Estimates from a network trained on simulations for materials that may not exist (not first-principles results)

With an ML model of the study of adsorption in HSE06+D4 (starting from r2SCAN's structures), we obtain for Zr4C3N(100) surface (Pm-3m) a HCOO adsorption energy (HSE06+D4) of -2.09 eV. With ML-r2SCAN with HSE06 band edges, we obtain for the LaGe–GaN(10-10) interface (remark: this method failed a lab check) an electron barrier height of 0.95 eV. Calculations on Ba3TeO6 (R-3) with ML-HSE yield an estimated band gap of 4.83 eV. With ML-r²SCAN, we obtain for ZrSi3/amorphous Al2O3, interfacial oxygen 4.5 nm⁻² (remark: a learned potential made the glass; this method failed a lab check) a WF_eff of 4.04 eV. With ML-r²SCAN, we obtain for Pd3B(001) surface (Pnma) a vacuum work function of 4.83 eV. With ML-r²SCAN, we obtain for RuTa/amorphous ZrO2 (remark: a learned potential made the glass; this method failed a lab check) a WF_eff of 4.05 eV. With ML-r2SCAN+rVV10, we obtain for monolayer PdSe2 on TiC(100) a rigid work of separation of 0.98 J/m^2. Calculations on Y3Rh2Sb3 (R-3m) with ML-r²SCAN yield a formation enthalpy of -1.09 eV/atom. Calculations on Ti3Nb2CrC4N2 (Cm) with ML-r²SCAN yield a plasma frequency of 2.69 eV. Calculations on amorphous Y40Si36Al24 oxide with ML-r²SCAN (remark: a learned potential made the glass) yield a formation energy per atom of -3.34 eV/atom. With ML-r2SCAN+rVV10 with HSE06 band edges, we obtain for the NiSi2(111)/monolayer α-In2Se3 (octahedral In down) junction (remark: this method failed a lab check) an electron barrier height of -0.44 eV. Calculations on H_i in Be3Ge2SnAs6 (C2/m) with an ML model of the study of a defect (r2SCAN+rVV10, against HSE06's band edges) (remark: further charges may be stable) yield a defect formation enthalpy at mid-gap EF under the growth conditions most favourable to the defect of 1.72 eV. With ML-HSE, we obtain for Mg on Tm's site in TmAgSe2 (P212121) (remark: further charges may be stable; 4f levels left out) an acceptor ionization energy (0/-) of 0.02 eV. With ML-r2SCAN+rVV10, we obtain for K2Sn2O3 (R32) a formation enthalpy of -1.60 eV/atom. Calculations on Zr3SnO8 (Pm) (temperature: 300) with ML-r²SCAN yield an average LTC at 300 K excluding isotope scattering, from r2SCAN Boltzmann transport calculations of 6.2 W/(m·K). With ML-r2SCAN+rVV10, we obtain for Rb2HfO3 (P321) an effective hole mass of 5.0 m0. Calculations on LuHO (P4/nmm) with ML-DD-r2SCANH with spin-orbit coupling yield an estimated band gap of 4.38 eV. With ML-r2SCAN with HSE06's shift, we obtain for Al–B–Si–O–N glass (22.7 at.% Al, 10.9 at.% B, 8.4 at.% Si, 39.4 at.% O and 18.6 at.% N) (remark: a learned potential made the glass; this method failed a lab check) an estimated optical band gap (Tauc) of 5.29 eV. With ML-r²SCAN, we obtain for LaPd(101) surface (Pnma) a vacuum work function of 2.55 eV. With ML-HSE, we obtain for GaTiGeS glass (atomic ratio Ga:Ti:Ge:S = 18:9:58:15) (remark: a learned potential made the glass) an estimated band gap (tail states excluded) of 1.79 eV. With ML-r2SCAN+U, we obtain for Ba2CrAmO6 (Fm-3m) a conduction-band effective mass of 4.7 m0. Calculations on Al7Cr3Se14(0001) surface (R-3) with ML-r2SCAN+rVV10 yield a vacuum work function of 4.34 eV. Calculations on NiGeF6 (R-3) with ML-r²SCAN yield a shear modulus of elasticity of 40.5 GPa. Calculations on amorphous YTaO4 on GaN with ML-r2SCAN with hybrid band edges (remark: a learned potential made the glass; this method failed a lab check) yield a ΔEc (YTaO4 relative to GaN) of 1.56 eV.